ML-r²SCAN gives La₂CoCuN in P4/mmm, No. 123 an atomisation energy per atom of 4.83 eV atom⁻¹.
ML-r²SCAN+rVV10 predicts that CdHgPCl in Cm has an atomisation energy per atom of 2.24 eV atom⁻¹.
ML-r²SCAN predicts that Th₂LuSi₃ in P6₃/mmc, No. 194 has an atomisation energy per atom of 5.78 eV atom⁻¹.
ML-r²SCAN gives Rh2CuAl3 in P4/mmm an atomisation energy per atom of 5.14 eV atom⁻¹.
ML-r²SCAN gives Y3Lu3Zr4N7 in P-1 an atomisation energy per atom of 6.48 eV atom⁻¹.
ML-r²SCAN predicts that Ta₂Y₃B in R-3m, No. 166 has an atomisation energy per atom of 5.76 eV atom⁻¹.
ML-r²SCAN+rVV10 gives Cs₃Bi₂SbAs₂P₄S₂₁ in P-1, No. 2 an atomisation energy per atom of 3.46 eV atom⁻¹.
ML-r²SCAN+rVV10 predicts that KMgHF2 in P2/m has an atomisation energy per atom of 3.89 eV atom⁻¹.
ML-r²SCAN gives ScTiMn₂VN₃ in P6₃/mmc, No. 194 an atomisation energy per atom of 5.52 eV atom⁻¹.
ML-r²SCAN gives Sr₄Ca₃La₈Y₁₂Cu in P4mm, No. 99 an atomisation energy per atom of 3.48 eV atom⁻¹.
ML-r²SCAN predicts that ordered Mg₀.₅Zn₀.₅Au₇ in P4/mmm, No. 123 has an atomisation energy per atom of 3.33 eV atom⁻¹.
ML-r²SCAN gives Tb₂ZnAu₃In₄ in P-4m2, No. 115 an atomisation energy per atom of 3.51 eV atom⁻¹.